trigonal MgTi2O6 in P-31m; ML-DFT-r2SCAN; vibrational free energy at 50 K 70.3 meV/atom
C8H12O4 in P-1; ML-DFT-r2SCAN; vibrational free energy at 50 K 208.4 meV/atom
monoclinic Sr2ErRuO6 in Pm; ML-DFT-r2SCAN; vibrational free energy at 50 K 56.5 meV/atom
orthorhombic BaRaMgSbAs in Cmc21; ML-r2SCAN+rVV10; vibrational free energy at 50 K 19.8 meV/atom